Properties predicted by machine learning for materials that may not exist (not first-principles results).

With ML-r2SCAN, we obtain for SrMg3Pd (No. 11) a shear modulus of 16 GPa.